{"formula": "Sb-Ge-Te-Co glass (22 at.% Ge, 12 at.% Te and 9 at.% Co, balance Sb)", "xc": "ML-r2SCAN meta-GGA", "remark": "a learned potential made the glass", "ε(0)": 35.7}
{"formula": "amorphous Ta43Ge39Hf18 oxide", "xc": "ML-r2SCAN meta-GGA", "remark": "a learned potential made the glass", "ε(0)": 12.3}
{"formula": "Si25.6Al16.4Ba3.6O4.3N50 glass", "xc": "ML-r2SCAN meta-GGA", "remark": "a learned potential made the glass", "ε(0)": 10.0}
{"formula": "amorphous Al80B12Si4Ti4 oxide", "xc": "ML-r2SCAN meta-GGA", "remark": "a learned potential made the glass", "ε(0)": 8.1}
{"formula": "amorphous Si41Ge16In11S32", "xc": "ML-r2SCAN meta-GGA", "remark": "a learned potential made the glass", "ε(0)": 15.9}
{"formula": "Te-Ge-Sb-Ga glass (21 at.% Ge, 18 at.% Sb and 6 at.% Ga, balance Te)", "xc": "ML-r2SCAN meta-GGA", "remark": "a learned potential made the glass", "ε(0)": 34.5}
{"formula": "silicon zirconium phosphorus oxide glass (Si0.61Zr0.29P0.1O2.05)", "xc": "ML-r2SCAN meta-GGA", "remark": "a learned potential made the glass", "ε(0)": 6.68}
{"formula": "amorphous (Ta2O5)0.44(Nb2O5)0.284(PbO)0.276", "xc": "ML-r2SCAN meta-GGA", "remark": "a learned potential made the glass", "ε(0)": 20.9}